Hf₄NiAs (P4/mcc); ML-r2SCAN; mean phonon frequency: 133 cm-1
ZnDyS (Pmma); ML-r2SCAN (remark: 4f moments left out); net moment: 0.000 μB/atom